Machine-learning estimates for real and hypothetical materials (not calculations):

compound	symmetry	functional	hole mass [m_e]
CoInO3	R-3	ML-r2SCAN+U	4.2
NH4Cl	P-43m	ML-r²SCAN	3.05